1. Ti(SeO4)2 (R3): ML-r2SCAN phonon free energy F_ph(600 K) -38 meV atom⁻¹
2. ZnBe3Se4 (Pmn2_1), T/K = 300: ML-r2SCAN phonon frequency below which 90% of the heat is carried 132 cm^-1
3. Sr3GaInO6 (R-3c): ML-r2SCAN shifted to the HSE06 gap direct absorption coefficient at 589 nm 0 per μm
4. SrNiOSe (I-4m2): ML-r2SCAN phonon free energy F_ph(1000 K) -371 meV atom⁻¹
5. Tl3Y2NpSe6 (C2/m): ML-r2SCAN+rVV10 shifted to the HSE06 gap direct absorption coefficient at 589 nm 1 per μm
6. B-terminated aluminium diboride-structured AlB2(10−14) covered by Li(110): ML-r2SCAN+rVV10 (remark: this method failed a lab check) Young's contact angle 0 degrees
7. Pt(111) (Fm-3m) covered by ThN(100) (Fm-3m): ML-r2SCAN+rVV10 minimum interfacial distance 2.7 Å
8. Mn2Ni9Al (P4/mmm): ML-r2SCAN density of states at the Fermi energy 0.53 per eV per atom
9. Sc6Cu23 (Fm-3m): ML-r2SCAN imaginary relative permittivity (2nk) at 633 nm 14
10. Co2Sn3 (P6_3/mmc): ML-r2SCAN transport spin polarization 41 %
11. Sc3Al3In7Sn7 (R3m): ML-r2SCAN single-crystal elastic constant C33 85 GPa
12. P14H9ClN2 (P21): ML-r2SCAN+rVV10 shifted to the HSE06 gap static electronic birefringence 0.16